Rough figures, taken from calculations and perturbed at random

zinc-blende GaAs in F-43m, Be on Ga's site next to interstitial Li by approximate HSE06 hybrid DFT -> binding energy Eb for (Be_Ga-Li_i)× from Be_Ga′ + Li_i• (positive if bound) 0.53 eV
diamond-cubic germanium in Fd-3m, #227, phosphorus–vacancy pair by approximate HSE06 hybrid DFT -> binding energy Eb for Fermi energy at the conduction band edge (positive if bound) 1.49 eV
4H-silicon carbide in P63mc, #186, carbon interstitial adjacent to an aluminum dopant on a silicon site by approximate HSE06 hybrid DFT -> binding energy Eb for (Al_Si-C_i)′ from Al_Si′ + C_i× (positive if bound) 0.71 eV
zincite (zinc oxide), silicon dopant on a zinc site adjacent to a chlorine dopant on an oxygen site by approximate HSE06 hybrid DFT -> binding energy Eb for Fermi energy at the valence band edge (positive if bound) -1.49 eV
α-Al2O3 in R-3c, C on Al's site next to Si on Al's site by approximate HSE06 hybrid DFT -> binding energy Eb for (C_Al-Si_Al)••• from C_Al•• + Si_Al• (positive if bound) 0.02 eV
cubic zinc telluride, zinc vacancy adjacent to a nitrogen dopant on a tellurium site by approximate HSE06 hybrid DFT (remark: N_Te–v_Zn can rearrange into a lower defect) -> binding energy Eb for (N_Te-V_Zn)′ from N_Te′ + V_Zn× (positive if bound) -0.16 eV
diamond cubic silicon in Fd-3m, #227, tellurium substitutional adjacent to a sulfur substitutional by approximate HSE06 hybrid DFT -> binding energy Eb for (S_Si-Te_Si)× from S_Si× + Te_Si× (positive if bound) 2.09 eV
monoclinic IGZO (InGaZnO4) in P2/m, #10, indium vacancy adjacent to a lithium dopant on a zinc site, ordered alloy by approximate HSE06 hybrid DFT (remark: the host may rearrange around Li_Zn–v_In(-1); Li_Zn–v_In can rearrange into a lower defect) -> binding energy Eb for Fermi energy at mid-gap (positive if bound) 0 eV
zinc-blende gallium phosphide, phosphorus vacancy adjacent to a nitrogen dopant on a phosphorus site by approximate HSE06 hybrid DFT (remark: N_P–v_P can rearrange into a lower defect; v_P can rearrange into a lower defect) -> binding energy Eb for neutral defects (positive if bound) 0.42 eV
monoclinic ZrO2 in P21/c, La on Zr's site next to interstitial F by approximate HSE06 hybrid DFT (remark: the host may rearrange around La_Zr–F_i(0); the host may rearrange around F_i(0); F_i can rearrange into a lower defect) -> binding energy Eb for (La_Zr-F_i)× from La_Zr× + F_i× (positive if bound) 2.44 eV
monoclinic HZO (HfZrO4) in Pc, #7, yttrium dopant on a zirconium site adjacent to a carbon dopant on an oxygen site, ordered alloy by approximate HSE06 hybrid DFT -> binding energy Eb for (C_O-Y_Zr)′ from C_O× + Y_Zr′ (positive if bound) 0 eV
ZrSiO4 in I41/amd, vacancy of O next to a vacancy of O by approximate HSE06 hybrid DFT -> binding energy Eb for (V_O-V_O)× from V_O× + V_O× (positive if bound) 0.01 eV
β-Si3N4 in P63/m, Al on Si's site next to Ge on Si's site by approximate HSE06 hybrid DFT (remark: Al_Si–Ge_Si(-3) has rearranged away from the named sites; some electrons of Al_Si–Ge_Si(-3) may be the host's own) -> binding energy Eb for (Al_Si-Ge_Si)′′′ from Al_Si′ + Ge_Si′′ (positive if bound) -0.67 eV
rutile SnO2 in P42/mnm, Al on Sn's site next to In on Sn's site by approximate HSE06 hybrid DFT -> binding energy Eb for Fermi energy at mid-gap (positive if bound) -0.29 eV
cuprite (cuprous oxide), interstitial hydrogen atom adjacent to a nitrogen dopant on an oxygen site by approximate HSE06 hybrid DFT -> binding energy Eb for neutral defects (positive if bound) 1.63 eV
monoclinic hafnium oxide in P21/c, #14, interstitial hydrogen atom adjacent to a lanthanum dopant on a hafnium site by approximate HSE06 hybrid DFT -> binding energy Eb for (La_Hf-H_i)• from La_Hf× + H_i• (positive if bound) 0.25 eV
fluorite calcium fluoride, interstitial hydrogen atom adjacent to an oxygen dopant on a fluorine site by approximate HSE06 hybrid DFT -> binding energy Eb for neutral defects (positive if bound) 4.7 eV
wurtzite AlN in P63mc, Li on Al's site next to S on N's site by approximate HSE06 hybrid DFT -> binding energy Eb for (Li_Al-S_N)• from Li_Al× + S_N• (positive if bound) 1.44 eV
β-gallium oxide, gallium interstitial adjacent to a sulfur dopant on an oxygen site by approximate HSE06 hybrid DFT (remark: S_O–Ga_i(+7) may not be converged; S_O(+4) may not be converged; the host may rearrange around S_O(+4)) -> binding energy Eb for (S_O-Ga_i)••••••• from S_O•••• + Ga_i••• (positive if bound) -2.08 eV
cubic yttrium oxide in Ia-3, #206, zirconium dopant on an yttrium site adjacent to a silicon dopant on an yttrium site by approximate HSE06 hybrid DFT -> binding energy Eb for (Si_Y-Zr_Y)••• from Si_Y•• + Zr_Y• (positive if bound) 0.07 eV
wurtzite gallium nitride, phosphorus dopant on a nitrogen site adjacent to a fluorine dopant on a nitrogen site by approximate HSE06 hybrid DFT -> binding energy Eb for Fermi energy at mid-gap (positive if bound) 0.19 eV
sinoite (disilicon dinitride oxide), nitrogen vacancy adjacent to a fluorine dopant on an oxygen site by approximate HSE06 hybrid DFT (remark: F_O–v_N can rearrange into a lower defect; v_N can rearrange into a lower defect) -> binding energy Eb for (F_O-V_N)′′ from F_O′ + V_N′ (positive if bound) 0.22 eV